Hint: SiMn2 (No. 227) has an ML-estimated hardness H of 12 GPa.
The room-temperature ML-estimated hardness of Hg9Re4Br6O20 comes to 0.93 gigapascals.
Recall: the ML-estimated hardness H of Cs2Te3Au2 (C2/c) is 1.42 GPa.